{"formula": "Mg0.53Te0.35Ti0.12O1.24N0.15 glass", "xc": "ML-DFT-HSE06", "remark": "a learned potential made the glass", "predicted E_gap (incl. tail states) [eV]": 3.5}
{"formula": "ScCu", "sg": "Pnma", "xc": "ML-DFT-r2SCAN", "incompressibility [GPa]": 91}
{"formula": "La2CoCuGa (21-4) surface", "sg": "P2_1/m", "xc": "ML-DFT-r2SCAN", "γ_surf [J/m²]": 0.9}
{"formula": "HgBe4PoSe3", "sg": "R3m", "case": "temperature: 300", "xc": "ML-DFT-r2SCAN", "r2SCAN-BTE orientationally averaged lattice thermal conductivity at 300 K in the isotopically pure limit [W/mK]": 12}
{"formula": "ZnO", "sg": "P6_3mc", "case": "substitutional Al on the Zn site", "xc": "ML-DD-RSH-CAM", "remark": "further charges may be stable", "E(1+/0) - E_VBM [eV]": 3.9}
{"formula": "NaScO2(0001) on a Lu2O3(110) substrate", "xc": "ML-r2SCAN+rVV10 with HSE06 band edges", "valence-band edge of NaScO2 above that of Lu2O3 [eV]": 0.1}
{"formula": "K4LiSbS5", "sg": "Pc", "xc": "ML-r2SCAN+rVV10 and PBEsol+U", "electronic contribution to the dielectric constant": 3.9}
{"formula": "Se59Te23Sn11Si7 glass", "xc": "ML-r2SCAN+rVV10", "remark": "a learned potential made the glass", "density ρ [g/cc]": 4.7}
{"formula": "ZnO(0001)B/SiSe2(110) stack", "xc": "ML-r2SCAN+rVV10", "remark": "this method failed a lab check", "W_sep [J/m²]": 0.5}
{"formula": "Ba3Nb2O8(01-12) on an As2Se3(010) substrate", "xc": "ML-r2SCAN+rVV10 with HSE06 band edges", "valence-band edge of Ba3Nb2O8 above that of As2Se3 [eV]": -1.9}
{"formula": "Si0.81Al0.14B0.05O0.78N0.75 glass", "xc": "ML-r2SCAN with HSE06's shift", "remark": "a learned potential made the glass; this method failed a lab check", "predicted optical band gap E_g from the Tauc plot [eV]": 5.2}
{"formula": "Na2WS4", "sg": "P-42m", "case": "H interstitial", "xc": "ML-r2SCAN+rVV10 with HSE06 band edges", "remark": "further charges may be stable", "E(1+/0) - E_VBM [eV]": 1.6}
{"formula": "amorphous Zn16As23Se34Te27", "xc": "ML-r2SCAN+rVV10", "remark": "a learned potential made the glass", "Young's modulus of elasticity [GPa]": 22}
{"formula": "Y2Bi12HfRuO24", "sg": "P-1", "xc": "ML-r2SCAN and HSE06", "static relative permittivity": 38}
{"formula": "LaAlN2", "sg": "P2_1/c", "xc": "ML-DFT-r2SCAN", "incompressibility [GPa]": 125}
{"formula": "amorphous Sb11As13S49Te27", "xc": "ML-r2SCAN+D3", "remark": "a learned potential made the glass", "per-atom formation energy [eV/atom]": 0.0}
{"formula": "Y2Cd6Rh2PbO11", "sg": "Cc", "xc": "ML-r2SCAN+U", "electron effective mass [m_0]": 0.7}
{"formula": "La2MnGaO6", "sg": "P2_1/c", "xc": "ML-r2SCAN+U", "modulus of rigidity (G) [GPa]": 74}
{"formula": "Re-doped Mo at 450 K", "xc": "ML-DFT-r2SCAN", "GB segregation free energy [eV]": -0.4}
{"formula": "Co2(HVO3)3·H2O", "sg": "P2_1/c", "case": "interstitial Co", "xc": "ML-r2SCAN with HSE06 band edges", "remark": "further charges may be stable", "acceptor ionization energy (0/1−) [eV]": 2.5}
{"formula": "CaCd4Ru2O11", "sg": "P-42m", "xc": "ML-DFT-r2SCAN", "hole effective mass [m_0]": 5}
{"formula": "Al4C2TeS", "sg": "P4/m", "case": "substitutional F on the Te site", "xc": "ML-DFT-HSE06", "remark": "further charges may be stable", "E(1+/0) - E_VBM [eV]": 1.4}
{"formula": "FrIn(SO4)2", "sg": "C2/m", "case": "(20-1) surface", "xc": "ML-DFT-r2SCAN", "γ_surf [J/m²]": 0.4}
{"formula": "BaTiAs2", "sg": "I-4m2", "case": "Ba and Ti on each other's sites, charge: 0", "xc": "ML-r2SCAN+rVV10", "close anti-site pair energy [eV]": 3.9}
{"formula": "Pnma Ni2Ge(100) on P-4m2 HgCdTe2(100) [zincblende (110)]", "xc": "ML-r2SCAN+rVV10", "remark": "this method failed a lab check", "W_sep [J/m²]": 1.5}
{"formula": "AlAs0.1875Sb0.8125/AlAs0.3125Sb0.6875 heterostructure, strained to InAs (001)", "xc": "ML-HSE06 + spin-orbit coupling", "remark": "this method failed a lab check", "valence-band edge of AlAs0.1875Sb0.8125 above that of AlAs0.3125Sb0.6875 [eV]": 0.0}
{"formula": "β-Al0.5In0.5GaO3/β-AlIn0.25Ga0.75O3 on β-Ga2O3(−201)", "xc": "an ML model of a dielectric-dependent hybrid + spin-orbit coupling", "remark": "this method failed a lab check", "conduction-band edge of β-AlIn0.25Ga0.75O3 above that of β-Al0.5In0.5GaO3 [eV]": 0.5}
{"formula": "Ag2CdSiTe4", "sg": "I-4", "xc": "ML-DFT-r2SCAN", "electronic contribution to the dielectric constant": 9}
{"formula": "LuZr3Be4Al4", "sg": "Fmm2", "xc": "ML-DFT-r2SCAN", "intrinsic resistivity at 300 K [uOhm cm]": 31}
{"formula": "Si0.62Zr0.22Ca0.16O1.34N0.33 glass", "xc": "ML-DFT-r2SCAN", "remark": "a learned potential made the glass", "dielectric constant κ (static)": 10}
{"formula": "Rb3TaTe2S2", "sg": "Fmm2", "xc": "ML-r2SCAN+rVV10", "electron effective mass [m_0]": 1.0}
{"formula": "In2Mo3O12", "sg": "Pbcn", "case": "O vacancy", "xc": "ML-DD-RSH-CAM", "remark": "further charges may be stable", "E(1+/0) - E_VBM [eV]": 5.4}